ML estimates (not first-principles results):

Calculations on Al3Tc on amorphous Al2O3 with 2 O/nm² between them with ML-r2SCAN meta-GGA (remark: a learned potential made the glass; this method failed a lab check) yield an effective gate work function φm,eff of 3.8 eV.

With ML-r2SCAN meta-GGA, we obtain for a-Ag–Sb–Se (45 at.% Ag, 19 at.% Sb and 36 at.% Se) (remark: a learned potential made the glass) a static relative permittivity εr of 25.